Predictions of a model fitted to DFT:

Within ML-r2SCAN, Sr2AuAl6Si4 (space group R-3m) is found to have an absorption cross section per particle volume (C_abs/V) for a small sphere immersed in water, 400 to 700 nm of 7.95 μm²/μm³.

Y2Mg3Ag4Pd3Au2 (space group Cmmm, No. 65) was studied in ML-r2SCAN, where its absorption cross section per particle volume (C_abs/V) for a small sphere immersed in water, 400 to 700 nm equals 27.6 μm²/μm³.